Machine-learning estimates, not calculations

crystal	theory	work of separation per unit area [J/m^2]
I4/mmm Pa(101) on R-3m As(0001)	estimated r²SCAN+rVV10	2.63
Pm-3m KNiF3(100) on P21/m HfSe3(101)	estimated r²SCAN+rVV10	0.45